Machine-learning estimates, not calculations

Within ML-predicted r2SCAN+rVV10, cubic Cu (110)/tetragonal Ba$_{3}$SiO$_{5}$ (110) (remark: this method failed a lab check: work of separation) is found to have a work of separation (WoS) of 1.15 J m-2.

Within ML-predicted r2SCAN+rVV10, hexagonal MgB$_{2}$ (10$\bar{1}$1)/cubic V$_{3}$Si (100) is found to have a work of separation (WoS) of 3.43 J m-2.

cubic Ba$_{3}$SnO (110)/orthorhombic ScSi (010) was studied in ML-predicted r2SCAN+rVV10, where its work of separation (WoS) equals 0.7 J m-2.

hexagonal MgB$_{2}$ (10$\bar{1}$1)/cubic Ti$_{3}$AlC (100) was studied in ML-predicted r2SCAN+rVV10, where its work of separation (WoS) equals 3.37 J m-2.

cubic PtAs$_{2}$ (110)/tetragonal CuInS$_{2}$ (101) was studied in ML-predicted r2SCAN+rVV10, where its work of separation (WoS) equals 1 J m-2.

Within ML-predicted r2SCAN+rVV10, V (110)/delafossite-structured PdCoO$_{2}$ (01$\bar{1}$2) (remark: this method has passed no lab check, and failed one on pairs that react) is found to have an interfacial cleavage energy of 4.25 J m-2.

cubic Ag (111)/cubic HoHg (111) was studied in ML-predicted r2SCAN+rVV10, where its work of separation (WoS) equals 2 J m-2.

I4/mcm Hf2Ge(112) on C2/c ZnSiO3(100) was studied in ML-predicted r2SCAN+rVV10 (remark: this method failed a lab check: work of separation), where its work of separation (WoS) equals 2.79 J m-2.

trigonal MgCl$_{2}$ (0001)/rhombohedral KPrS$_{2}$ (0001) was studied in ML-predicted r2SCAN+rVV10, where its work of separation (WoS) equals 0.18 J m-2.

tetragonal Ir$_{3}$Si (001)/orthorhombic HfSi (110) was studied in ML-predicted r2SCAN+rVV10, where its work of separation (WoS) equals 4.92 J m-2.

I4/mmm ZrH2(101) on Pnma TiSi(001) was studied in ML-predicted r2SCAN+rVV10, where its work of separation (WoS) equals 2.07 J m-2.

tetragonal V$_{3}$B$_{2}$ (110)/hexagonal NbN (10$\bar{1}$0) was studied in ML-predicted r2SCAN+rVV10, where its work of separation (WoS) equals 4.4 J m-2.

Within ML-predicted r2SCAN+rVV10, tetragonal NbP (001)/cubic Mg$_{2}$Sn (110) (remark: this method failed a lab check: work of separation) is found to have a work of separation (WoS) of 2.53 J m-2.

hexagonal Pm (0001)/orthorhombic CoGe$_{2}$ (110) was studied in ML-predicted r2SCAN+rVV10, where its work of separation (WoS) equals 3.45 J m-2.

Within ML-predicted r2SCAN+rVV10, hexagonal Os (0001)/tetragonal LaOF (101) (remark: this method failed a lab check: work of separation) is found to have a work of separation (WoS) of 1.19 J m-2.

cubic Ta (100)/cubic NbC (100) was studied in ML-predicted r2SCAN+rVV10, where its work of separation (WoS) equals 5.32 J m-2.

I4/mmm La2BiO2(101) on Fm-3m Al(111) was studied in ML-predicted r2SCAN+rVV10, where its work of separation (WoS) equals 1.24 J m-2.

Pm-3m YPt3(100) on I4/mcm Mo2B(001) was studied in ML-predicted r2SCAN+rVV10, where its work of separation (WoS) equals 5.74 J m-2.

Within ML-predicted r2SCAN+rVV10, monoclinic TaS$_{3}$ (10$\bar{1}$)/hexagonal CuS (0001) is found to have a work of separation (WoS) of 0.63 J m-2.

Within ML-predicted r2SCAN+rVV10, cubic InSb (110)/tetragonal Sr$_{2}$TiO$_{4}$ (001) is found to have a work of separation (WoS) of 0.43 J m-2.

tetragonal Ca$_{4}$As$_{2}$O (001)/cubic CsHgF$_{3}$ (100) was studied in ML-predicted r2SCAN+rVV10, where its work of separation (WoS) equals 2.57 J m-2.

Within ML-predicted r2SCAN+rVV10, cubic BaF$_{2}$ (110)/trigonal GeO$_{2}$ (10$\bar{1}$1) is found to have a work of separation (WoS) of 0.83 J m-2.

Within ML-predicted r2SCAN+rVV10, Fm-3m ThP(100) on P4/mcc TaTe4(100) is found to have a work of separation (WoS) of 0.96 J m-2.

tetragonal TiAlN$_{2}$ (110) [rock salt (100)]/SiC (110) [F$\bar{4}$3m] was studied in ML-predicted r2SCAN+rVV10 (remark: this method failed a lab check: work of separation), where its work of separation (WoS) equals 2.01 J m-2.

Within ML-predicted r2SCAN+rVV10, cubic LiBr (100)/tetragonal Cu$_{2}$ZnGeSe$_{4}$ (101) is found to have a work of separation (WoS) of 0.21 J m-2.

Within ML-predicted r2SCAN+rVV10, trigonal Te (10$\bar{1}$0)/trigonal SrMg$_{2}$N$_{2}$ (10$\bar{1}$1) is found to have a work of separation (WoS) of 0.6 J m-2.

Within ML-predicted r2SCAN+rVV10, Ca (001)/orthorhombic perovskite-structured SrHfO$_{3}$ (001) (remark: this method failed a lab check: a work of adhesion's change between two substrates) is found to have an interfacial cleavage energy of 1.16 J m-2.

orthorhombic InS (100)/tetragonal BaCu$_{2}$O$_{2}$ (001) was studied in ML-predicted r2SCAN+rVV10, where its work of separation (WoS) equals 1.02 J m-2.

hexagonal Ti$_{5}$Si$_{3}$ (10$\bar{1}$1)/cubic LaCd (100) was studied in ML-predicted r2SCAN+rVV10, where its work of separation (WoS) equals 2.59 J m-2.

cubic RbCaF$_{3}$ (110)/cubic ScNiBi (110) was studied in ML-predicted r2SCAN+rVV10, where its work of separation (WoS) equals 1.24 J m-2.

Within ML-predicted r2SCAN+rVV10, cubic CdS (110)/rhombohedral GaF$_{3}$ (01$\bar{1}$2) is found to have a work of separation (WoS) of 0.4 J m-2.

Within ML-predicted r2SCAN+rVV10, orthorhombic SrHfO$_{3}$ (010)/orthorhombic SrBi$_{2}$Ta$_{2}$O$_{9}$ (100) is found to have a work of separation (WoS) of 1.96 J m-2.